1. Ca4SbPO (Cm): ML-r²SCAN+rVV10 and r²SCAN largest thin-film piezoelectric coefficient e_31,f 0.40 C/m²
2. Ca3GeO5 (R3m): ML-r2SCAN meta-GGA largest thin-film piezoelectric coefficient e_31,f 0.42 C/m²
3. BaCdTe2 (P3m1): ML-r²SCAN+rVV10 and r²SCAN largest thin-film piezoelectric coefficient e_31,f 0.41 C/m²
4. BaCdZnP2 (Cmc2_1): ML-r²SCAN+rVV10 and r²SCAN largest thin-film piezoelectric coefficient e_31,f 0.91 C/m²